Predictions of a model fitted to DFT for possibly hypothetical materials (not first-principles results):

According to ML-DFT-HSE06, Pb7Mn8TiI8O48 (space group P1) has a density of 6.14 g/cm³.